Machine-learning estimates, not calculations

When Al(111) [Fm-3m] grown on ScGe2(021) [Cmcm] is calculated with ML-predicted r2SCAN+rVV10, the work of separation is 1.9 J/m².
We ran ML-predicted r2SCAN+rVV10 on RuAl(100) [Pm-3m] grown on MgF2(110) [P42/mnm] (remark: this method failed a lab check: work of separation) and found that its work of separation is 0.8 J/m².
When Hf3AlN(001) [Cmcm] grown on Sb(0001) [R-3m] is calculated with ML-predicted r2SCAN+rVV10, the work of separation is 1.7 J/m².
We ran ML-predicted r2SCAN+rVV10 on Na(100) [Im-3m] grown on Ba3P4(110) [Fdd2] (remark: this method failed a lab check: work of separation) and found that its work of separation is 0.5 J/m².
We ran ML-predicted r2SCAN+rVV10 on ThGe(100) [Fm-3m] grown on NbB(010) [Cmcm] and found that its work of separation is 3 J/m².
When P42/mnm TaO2(101) on Pnma CaTiO3(001) is calculated with ML-predicted r2SCAN+rVV10 (remark: this method failed a lab check: work of separation), the work of separation is 1.6 J/m².
We ran ML-predicted r2SCAN+rVV10 on P63mc AlN(0001)A on P-3m1 MgO2H2(0001) and found that its work of separation is 0.7 J/m².
When Fm-3m LaMg3(100) on Fm-3m CaF2(110) is calculated with ML-predicted r2SCAN+rVV10 (remark: this method failed a lab check: work of separation), the work of separation is 0.8 J/m².
When YPt3(111) [Pm-3m] grown on NiSb2(010) [Pnnm] is calculated with ML-predicted r2SCAN+rVV10, the work of separation is 2.3 J/m².
We ran ML-predicted r2SCAN+rVV10 on Ac(111) [Fm-3m] grown on SnSe2(0001) [P-3m1] (remark: this method failed a lab check: work of separation) and found that its work of separation is 2.8 J/m².
We ran ML-predicted r2SCAN+rVV10 on Nb3Al2C(100) [P4132] grown on HfSi(210) [Pnma] and found that its work of separation is 3.1 J/m².
When Ba2ZnO3(010) [C2/c] grown on BaPdS2(110) [Cmcm] is calculated with ML-predicted r2SCAN+rVV10, the work of separation is 0.6 J/m².